Approximate values from a learned model for possibly hypothetical materials (not simulated directly)

When a stack of two CoPtS4 monolayers is calculated with ML-r2SCAN+rVV10 (remark: this method failed a lab check), the work of separation is 0.683 J/m².
We ran ML-r2SCAN+rVV10 on bilayer CoC2NH2Cl (remark: this method failed a lab check) and found that its work of separation is 0.261 J/m².
When bilayer BiOI is calculated with ML-r2SCAN+rVV10 (remark: this method failed a lab check), the work of separation is 0.270 J/m².
We ran ML-r2SCAN+rVV10 on a stack of two Pt2Bi2Se5 monolayers (remark: this method failed a lab check) and found that its work of separation is 0.418 J/m².
We ran ML-r2SCAN+rVV10 on a stack of two YSe3 monolayers (remark: this method failed a lab check) and found that its work of separation is 0.372 J/m².
When a stack of two ScOBr monolayers is calculated with ML-r2SCAN+rVV10 (remark: this method failed a lab check), the work of separation is 0.213 J/m².
When a stack of two ScHBr2 monolayers is calculated with ML-r2SCAN+rVV10 (remark: this method failed a lab check), the work of separation is 0.198 J/m².
When a stack of two Sr2CuO2Cl2 monolayers is calculated with ML-r2SCAN+rVV10 (remark: this method failed a lab check), the work of separation is 0.332 J/m².
We ran ML-r2SCAN+rVV10 on a stack of two ZrOI2 monolayers (remark: this method failed a lab check) and found that its work of separation is 0.230 J/m².
When a stack of two CsRe2S4Cl7 monolayers is calculated with ML-r2SCAN+rVV10 (remark: this method failed a lab check), the work of separation is 0.227 J/m².
We ran ML-r2SCAN+rVV10 on bilayer ZrCl2 (remark: this method failed a lab check) and found that its work of separation is 0.251 J/m².
We ran ML-r2SCAN+rVV10 on a stack of two NiC4N2H8O4 monolayers (remark: this method failed a lab check) and found that its work of separation is 0.549 J/m².
When bilayer AgIO2F4 is calculated with ML-r2SCAN+rVV10 (remark: this method failed a lab check), the work of separation is 0.356 J/m².
When a stack of two MgAsTe3 monolayers is calculated with ML-r2SCAN+rVV10 (remark: this method failed a lab check), the work of separation is 0.279 J/m².
When a stack of two Bi2SeS2 monolayers is calculated with ML-r2SCAN+rVV10 (remark: this method failed a lab check), the work of separation is 0.273 J/m².
We ran ML-r2SCAN+rVV10 on a stack of two CuAlP2Se6 monolayers (remark: this method failed a lab check) and found that its work of separation is 0.270 J/m².
We ran ML-r2SCAN+rVV10 on a stack of two TiZrSe4 monolayers (remark: this method failed a lab check) and found that its work of separation is 0.308 J/m².
When a stack of two LuSBr monolayers is calculated with ML-r2SCAN+rVV10 (remark: this method failed a lab check), the work of separation is 0.220 J/m².
When bilayer Sr(OH)2 is calculated with ML-r2SCAN+rVV10 (remark: this method failed a lab check), the work of separation is 0.477 J/m².
We ran ML-r2SCAN+rVV10 on a stack of two CdSe2Cl monolayers (remark: this method failed a lab check) and found that its work of separation is 0.282 J/m².
We ran ML-r2SCAN+rVV10 on a stack of two AgC2S2O6F6 monolayers (remark: this method failed a lab check) and found that its work of separation is 0.157 J/m².
When bilayer V2NiSe6 is calculated with ML-r2SCAN+rVV10 (remark: this method failed a lab check), the work of separation is 0.365 J/m².
We ran ML-r2SCAN+rVV10 on a stack of two Mn2Ga2S5 monolayers (remark: this method failed a lab check) and found that its work of separation is 0.273 J/m².
We ran ML-r2SCAN+rVV10 on a stack of two As3Se4 monolayers (remark: this method failed a lab check) and found that its work of separation is 0.317 J/m².
When bilayer Pd2SbTe2 is calculated with ML-r2SCAN+rVV10 (remark: this method failed a lab check), the work of separation is 0.591 J/m².
When a stack of two TaFeTe4 monolayers is calculated with ML-r2SCAN+rVV10 (remark: this method failed a lab check), the work of separation is 0.360 J/m².
We ran ML-r2SCAN+rVV10 on bilayer Nb2MoS6 (remark: this method failed a lab check) and found that its work of separation is 0.372 J/m².
When bilayer ScOCl (space group 59) is calculated with ML-r2SCAN+rVV10 (remark: this method failed a lab check), the work of separation is 0.209 J/m².
We ran ML-r2SCAN+rVV10 on bilayer OsI2 (remark: this method failed a lab check) and found that its work of separation is 0.272 J/m².
When a stack of two Nb3IrS8 monolayers is calculated with ML-r2SCAN+rVV10 (remark: this method failed a lab check), the work of separation is 0.354 J/m².
We ran ML-r2SCAN+rVV10 on a stack of two NiI2 monolayers (remark: this method failed a lab check) and found that its work of separation is 0.228 J/m².